These calculated values have been blurred a little, so none is exact.

Going by approximate HSE06+SOC, the valence band step from the second layer to the first layer for Ge/Al$_{0.6875}$Ga$_{0.3125}$As$_{0.6875}$P$_{0.3125}$, pseudomorphic on Ge(110) should be about 1.4 eV.
Density functional theory with approximate HSE06+SOC puts the valence band step from the second layer to the first layer for In$_{0.875}$Al$_{0.125}$As/AlSb, pseudomorphic on GaSb(001) at about -0.33 eV.
Based on approximate dielectric-dependent hybrid+SOC, the valence band step from the second layer to the first layer for SrZrO$_3$/LaIn$_{0.25}$Y$_{0.75}$O$_3$, pseudomorphic on LaIn$_{0.25}$Y$_{0.75}$O$_3$(001) is estimated at -0.2 eV.
System: Al$_{0.5625}$Ga$_{0.4375}$Sb/GaSb, pseudomorphic on InAs(001); functional: approximate HSE06+SOC; valence band step from the second layer to the first layer: -0.21 eV.
